Machine-learning estimates, not calculations

estimated r2SCAN+rVV10 predicts that P63/mmc BN(0001) on P-3m1 Mg3Sb2(0001) has a work of separation of 0.31 J/m².
estimated r2SCAN+rVV10 gives the tetragonal NbTe4(100)/cubic V3Si(100) interface a work of separation of 2.36 J/m².
estimated r2SCAN+rVV10 predicts that the CsCl-type NdCd(100)/cubic CoGa(110) interface has a work of separation of 2.86 J/m².
estimated r2SCAN+rVV10 predicts that the hexagonal Ti5Si3(10-10)/pyrite-type PdAs2(110) interface has a work of separation of 3.26 J/m².
estimated r2SCAN+rVV10 gives the orthorhombic Ni2Ge(101)/cubic ThN(100) interface a work of separation of 2.75 J/m².
estimated r2SCAN+rVV10 predicts that Fm-3m Co2MnSi(111) on R-3m KYS2(0001) (remark: this method failed a lab check: work of separation) has a work of separation of 0.47 J/m².
estimated r2SCAN+rVV10 gives the fcc Ni(100)/L12 NbIr3(100) interface a work of separation of 5.35 J/m².
estimated r2SCAN+rVV10 gives Pb(111) on GaN(11−20) (wurtzite structure) (remark: this method failed its lab check) a work of separation of 0.8 J/m².